Predictions of a model fitted to DFT for real and hypothetical materials (not simulated directly).

ML-HSE06 with spin–orbit coupling predicts that the InP–Al0.875Ga0.125As0.375Sb0.625 heterointerface on InP(001) (remark: this method failed a lab check) has a conduction-band edge of Al0.875Ga0.125As0.375Sb0.625 above that of InP of 0.66 eV.
ML-r2SCAN meta-GGA predicts that Sr5Si3 in contact with diamond (110) has an energy per unit interface area of 3.91 J m⁻².
ML-r2SCAN on a learned potential's paths predicts that O migration by the vacancy mechanism in La3YO6 (space group Ia-3) (charge: -2, path: the easiest) has a migration energy barrier of 0.77 eV.
ML-GGA-PBEsol gives hexagonal As6BaMn3Sc3Sr (21-31) (space group P63/m) a WF of 3.52 eV.
ML-r2SCAN+U gives monoclinic B3FeMo2O12 (space group P2/c) a shear modulus G of 50 GPa.
an ML model of a learned potential predicts that amorphous Si25.7Sr8.6Y6.5O38.5N20.7 has a ρ_mass of 3.55 g/cc.
an ML model of a dielectric-dependent hybrid with spin–orbit coupling gives the PbSnO3–LaLuO3 heterointerface on SrSnO3(001) (remark: this method failed a lab check) a conduction-band edge of LaLuO3 above that of PbSnO3 of 3.46 eV.
ML-HSE06 hybrid DFT gives trigonal Ba7MgO48Ru16 (space group P31m) a predicted VBM–CBM gap of 1.90 eV.
ML-r2SCAN+rVV10 with HSE06 band edges predicts that a cubic MgPd (110) contact to cubic BaS (100) (remark: this method failed a lab check) has a Schottky barrier Φn of 0.52 eV.
ML-HSE06 with spin–orbit coupling predicts that the InxGa1−xAs (x = 0.25)–MgTe heterointerface on In0.375Al0.625As(001) (remark: this method failed a lab check) has a valence-band edge of In0.25Ga0.75As above that of MgTe of 0.51 eV.
ML-r2SCAN meta-GGA predicts that monoclinic Hg2LaN4Re (space group P21) has a predicted VBM–CBM gap of 1.66 eV.
ML-r2SCAN+U gives orthorhombic GaO5Ti2 (space group Cmcm) a shear modulus G of 71 GPa.
ML-r2SCAN meta-GGA gives hexagonal Ca2H3NO6 (20-21) (space group P-62m) (from the bulk band edges) a valence band maximum below the vacuum level of 6.36 eV.
ML-r2SCAN+rVV10 predicts that rutile RuO2 (110) grown on trigonal Li2CeN2 (0001) (remark: this method failed a lab check) has an ideal work of separation (W_sep) of 1.65 J m⁻².
ML-r2SCAN+rVV10 gives Os (0001) bonded to LaAlO3 (11−20) (remark: this method failed a lab check) a separation work of 1.44 J m⁻².
ML-r2SCAN meta-GGA predicts that monoclinic Ir4SiTa (space group P21/m) has an electron-phonon resistivity at 300 K of 44.0 μΩ-cm.